Surrogate-model predictions

## HfO2 (space group Pca2_1), W_{Hf}–Ni_{i} pair
ML-HSE06 hybrid DFT results
remark: shallow levels aren't counted
E(3+/2+) - E_VBM: 2.54 eV

## hexagonal La2O3 (space group P-3m1), interstitial Bi diffusion, charge state +3
ML-estimated r2SCAN meta-GGA results
migration barrier: 1.53 eV

## InP, Cl_{P}–P_{In} pair
ML-predicted HSE06 hybrid DFT results
binding energy of the complex (> 0 is attractive) for neutral defects: 1.53 eV

## zinc-blende Si0.5Ge0.5, complex formed by vanadium incorporated on the Si sublattice and the Mn interstitial, an ordered alloy
ML-predicted HSE06 hybrid DFT results
binding energy of the complex (> 0 is attractive) for n-type limit, EF = Ec: 0.73 eV

## 3C-SiC, Be_{Si}–Cu_{C} pair
estimated HSE06 hybrid DFT results
remark: shallow levels aren't counted
E(+/0) - E_VBM: 0.65 eV

## ordered Hf0.5Zr0.5O2 (space group Pc), Ti_{Zr}–Y_{Zr} pair, an ordered alloy
surrogate HSE06 hybrid DFT results
binding energy of the complex (> 0 is attractive) for Ti_{Zr} (q = -1) + Y_{Zr} (q = -1) → (Ti_{Zr}–Y_{Zr}) (q = -2): -0.11 eV

## tetragonal SnO, Br_{O}–V_{Sn} pair
estimated HSE06 hybrid DFT results
binding energy of the complex (> 0 is attractive) for neutral defects: 2.27 eV

## ZrSiO4 (space group I41/amd), interstitial F next to interstitial Li
ML-estimated HSE06 hybrid DFT results
binding energy of the complex (> 0 is attractive) for neutral defects: 5.47 eV

## Si, Al_{Si}–Mn_{i} pair
surrogate HSE06 hybrid DFT results
remark: shallow levels aren't counted
E(+/0) - E_VBM: 0.88 eV

## α-quartz SiO2 (space group P3221), As on Si's site next to Cu on Si's site
ML-HSE06 hybrid DFT results
binding energy of the complex (> 0 is attractive) for neutral defects: 4.35 eV

## beta-Si3N4 (space group P6_3/m), Te_{N}–V_{N} pair
estimated HSE06 hybrid DFT results
binding energy of the complex (> 0 is attractive) for Te_{N} (q = +1) + V_{N} (q = +1) → (Te_{N}–V_{N}) (q = +2): 0.5 eV

## GaN, Cu_{Ga}–Hf_{Ga} pair
ML-predicted HSE06 hybrid DFT results
binding energy of the complex (> 0 is attractive) for n-type limit, EF = Ec: 1.08 eV

## cubic Y2O3, Al_{Y}–S_{O} pair
estimated HSE06 hybrid DFT results
remark: shallow levels aren't counted
E(-/2-) - E_VBM: 5.63 eV

## MgO, C_{O}–Ga_{Mg} pair
ML-HSE06 hybrid DFT results
remark: shallow levels aren't counted
E(0/-) - E_VBM: 3.73 eV

## GaAs, Co_{i}–Mn_{i} pair
estimated HSE06 hybrid DFT results
binding energy of the complex (> 0 is attractive) for neutral defects: 0.35 eV

## hexagonal BN (space group P6_3/mmc), interstitial Cr diffusion, charge state 0
surrogate r2SCAN meta-GGA results
migration barrier: 0.23 eV